Approximate values from a learned model for real and hypothetical materials (not simulated directly).

At the ML-r²SCAN with HSE06's shift level, amorphous gallium-arsenic-selenium (24 at.% Ga, 6 at.% As and 70 at.% Se) (remark: a learned potential made the glass; this method failed a lab check) shows an estimated optical band gap (Tauc) of 1.4 eV.